Surrogate-model predictions

* K(110) on HfSi(210) (FeB structure): ML-r²SCAN+rVV10 (remark: this method has passed no lab check, and failed one on pairs that react) ideal work of separation (W_sep) 0.85 J/m2
* tetragonal MoSi2(001)/cubic Ca3SnO(100) stack: ML-r²SCAN+rVV10 (remark: this method failed a lab check: work of separation) separation work 1.44 J/m2